Estimated by a model fitted to DFT

tetragonal MnPd(001)/orthorhombic CaAg(010) interface
functional: surrogate r²SCAN+rVV10
work of separation: 2 J/m²

tetragonal TaTe4(100)/tetragonal Nb3Si2(100) interface
functional: surrogate r²SCAN+rVV10
work of separation: 2.16 J/m²

Pa-3 PdSb2(111) on P63/mmc Zn(10-10)
functional: surrogate r²SCAN+rVV10
work of separation: 1.98 J/m²

Fm-3m Ag(100) on C2/c CaAl4O7(110)
functional: surrogate r²SCAN+rVV10
remark: this method failed a lab check: work of separation
work of separation: 1.09 J/m²

rhombohedral RbSmS2(10-14)/cubic PbS(110) interface
functional: surrogate r²SCAN+rVV10
work of separation: 0.54 J/m²

cubic Cu3Au(111)/CaCu5-type ThIr5(0001) interface
functional: surrogate r²SCAN+rVV10
work of separation: 4.14 J/m²

hexagonal Hf3Al3C5(0001)/hexagonal Cd(10-10) interface
functional: surrogate r²SCAN+rVV10
work of separation: 1.97 J/m²

film of Zn(0001) on LaPO4(001)
functional: surrogate r²SCAN+rVV10
remark: this method failed a lab check: a work of adhesion's change between two substrates
work of separation: 0.45 J/m²

P4/mmm TiAlN2(001) [rock salt (100)] on Pm-3m TmMg(110)
functional: surrogate r²SCAN+rVV10
work of separation: 2.25 J/m²

tetragonal Sr2Nb5O9(001)/face-centered cubic Rh(100) interface
functional: surrogate r²SCAN+rVV10
work of separation: 2.2 J/m²

Cmc21 WP2(010) on Pnma IrGe(001)
functional: surrogate r²SCAN+rVV10
work of separation: 2.12 J/m²

hexagonal Cr2AlC(0001)/cubic TiW(111) [bcc (111)] interface
functional: surrogate r²SCAN+rVV10
work of separation: 4.91 J/m²

orthorhombic MoO3(100)/monoclinic Ga2Se3(010) interface
functional: surrogate r²SCAN+rVV10
work of separation: 0.31 J/m²

orthorhombic CaSO4(010)/rhombohedral Ba2NF(01-12) interface
functional: surrogate r²SCAN+rVV10
work of separation: 0.29 J/m²

face-centered cubic Ac(111)/rhombohedral Ni3S2(10-11) interface
functional: surrogate r²SCAN+rVV10
work of separation: 2.31 J/m²

hexagonal Ta2GaC(0001)/cubic ThN(100) interface
functional: surrogate r²SCAN+rVV10
work of separation: 2.62 J/m²